Estimated by a model fitted to DFT

ML-predicted HSE06 gives an extra, interstitial chlorine atom beside an Au_Si substitution in silicon (remark: shallow levels aren't counted) a ε(+2/+1) above the valence band maximum of 0.01 eV.

ML-predicted HSE06 gives Ca_Sc bound to a nearest-neighbour Sc vacancy in charge state -4 in bixbyite Sc2O3 a migration enthalpy of 2.61 eV.

ML-predicted HSE06 gives Y occupying one Ge site next to Ti at a site normally held by Ge in alpha-quartz GeO2 (remark: shallow levels aren't counted) a thermodynamic +1/0 level above the valence band of 1.32 eV.

surrogate HSE06 predicts that the first-neighbour pair formed by substitutional Li on the Ga site and a single Ba atom replacing Ga in β-Ga2O3 has a binding energy (attraction positive) for Ba_Ga(-1) + Li_Ga(-2) → Ba_Ga–Li_Ga(-3) of -0.38 eV.

ML-estimated HSE06 gives a Mg atom occupying a B site next to Sr on the B site in zinc-blende BN a stabilization energy of the pair in Mg_B(+1) + Sr_B(+1) → Mg_B–Sr_B(+2) of 1.63 eV.

ML-HSE06 predicts that Re in place of one Zr atom beside Ga substituting for Hf in HfZrO4 in Pc (an ordered alloy) has a binding energy, neutral complex from neutral partners of 3.09 eV.

estimated HSE06 predicts that a carbon interstitial beside magnesium in place of one aluminum atom in wurtzite AlN has a binding energy (positive if they attract) (Mg_Al(-1) + C_i(0) → Mg_Al–C_i(-1)) of 0.49 eV.

estimated HSE06 gives a complex of Li in place of one Si atom and a Nb_Si substitution in alpha-quartz SiO2 (remark: shallow levels aren't counted) a ε(+2/+1) measured down from the conduction band edge of 7.37 eV.

estimated HSE06 gives Br on O's site next to W on Si's site in hafnon, HfSiO4 a binding energy (positive if they attract) (Fermi level at the valence band's top) of -0.87 eV.

estimated HSE06 predicts that Re on Si's site next to interstitial Na in Si2N2O in Cmc21 (remark: shallow levels aren't counted) has a position of the +1/0 level above the VBM of 3.59 eV.

estimated HSE06 predicts that a V_S vacancy beside barium replacing a molybdenum atom in molybdenite (MoS2) in P63/mmc (remark: shallow levels aren't counted) has a location of ε(0/-1) above the valence band edge of 0.69 eV.

ML-estimated HSE06 gives one In atom in place of a host Si atom adjacent to Au occupying one Ge site in SiGe, ordered as zinc blende (the real alloy is random) (remark: shallow levels aren't counted) a thermodynamic charge transition level (0/-1) from the valence band of 0.36 eV.

estimated HSE06 gives Sc on W's site next to a vacancy of Se in bulk 2H-WSe2 (remark: shallow levels aren't counted) a location of ε(-1/-2) above the valence band edge of 0.62 eV.

ML-HSE06 gives Ca on the In sublattice in the first coordination shell of the N-on-O substitution in bixbyite In2O3 a binding energy with the Fermi level at mid-gap of 1.83 eV.

ML-predicted HSE06 gives the Br_Te-Cl_Te complex in cubic CdTe a complex binding energy for total charge +2 of -0.1 eV.

surrogate HSE06 gives a complex of the Mg_Ga substitutional defect and Na at a site normally held by Ga at nearest-neighbour separation in ZB GaAs (remark: shallow levels aren't counted) a E_C − ε(-1/-2) of 0.93 eV.

surrogate HSE06 predicts that lutetium substituting for zirconium paired with titanium replacing a zirconium atom in monoclinic ZrO2 has a binding energy (attraction positive) for Lu_Zr(0) + Ti_Zr(+1) → Lu_Zr–Ti_Zr(+1) of 0.32 eV.

surrogate HSE06 gives S atom at an interstitial site carrying total charge +2 in ZrSiO4 in I41/amd (zircon-type) a migration energy of 1.37 eV.

ML-estimated HSE06 gives Ta_i in the +5 charge state in La2O3 (hexagonal) a migration enthalpy of 1.88 eV.

ML-HSE06 predicts that Ti replacing a Ga atom beside C substituting for Ga in wurtzite GaN in P63mc has an energy released by the reaction C_Ga(+1) + Ti_Ga(0) + e⁻ → C_Ga–Ti_Ga(0) of 0.64 eV.

estimated HSE06 gives the Hf_Ga-V_Ga pair in zinc-blende GaP in F-43m (remark: shallow levels aren't counted) a transition level for 0/-1 relative to the VBM of 0.5 eV.

surrogate HSE06 gives the -5 state of Na_Al bound to a nearest-neighbour Al vacancy in Al2O3 (corundum) a migration barrier of 2.47 eV.

ML-estimated HSE06 predicts that the Sb_Ge-Li_i pair in germanium has a charge-conserving binding energy for Sb_Ge(+1) + Li_i(+1) → Sb_Ge–Li_i(+2) of -0.3 eV.

ML-predicted HSE06 gives a Be_i interstitial next to a Cu_i interstitial in 4H-SiC a binding energy, neutral complex from neutral partners of 0.89 eV.

estimated HSE06 gives a nearest-neighbor pair of Si on the O site and Mg in place of one Ti atom in rutile TiO2 in P42/mnm (remark: shallow levels aren't counted) a thermodynamic charge transition level (+4/+2) from the valence band of 2.12 eV.

ML-r2SCAN predicts that substitutional S on the O sublattice diffusing with a O vacancy, q = +2 in garnet Y3Al5O12 has a rate-limiting migration barrier of 2.18 eV.

ML-estimated HSE06 predicts that a Na atom occupying a Hf site next to a N_i interstitial in monoclinic HfO2 in P21/c (remark: shallow levels aren't counted) has a transition level above valence band (+2/0) of 1.04 eV.

ML-HSE06 gives O on C's site next to Ti on C's site in C in Fd-3m a stabilization energy of the pair in O_C(0) + Ti_C(0) → O_C–Ti_C(0) of 3.63 eV.

ML-predicted r2SCAN predicts that Mo in interstitial configuration carrying total charge +1 in InP in F-43m (zinc-blende) has a long-range migration barrier of 1.1 eV.

ML-estimated HSE06 gives the first-neighbour pair formed by the Ca_Sn substitutional defect and Na substituting for Sn in rutile SnO2 (remark: shallow levels aren't counted) a transition level above valence band (-3/-4) of 2.45 eV.

surrogate HSE06 gives interstitial Ni and Ca substituting for Mg side by side in MgO in Fm-3m a neutral binding energy of 0.17 eV.

ML-HSE06 gives Mg on Ga's site next to a vacancy of Sb in zinc-blende GaSb (remark: shallow levels aren't counted) a 0/-2 level relative to the VBM of 0.56 eV.